Learned estimates of DFT results for known or invented materials

ML-DD-RSH-CAM with spin-orbit coupling gives orthorhombic RaHfBe2PN5 in Pmmn, #59 an estimated Eg of 3.32 eV.